{"formula": "Tl2YbCl5", "sg": "Cmcm", "xc": "ML-r2SCAN+rVV10", "mh [m0]": 1.90}